{"formula": "Pb-ended PbTiO3 (100)/Mo (110) interface", "xc": "ML-r²SCAN+rVV10 with HSE06 band edges", "electron barrier [eV]": 0.69}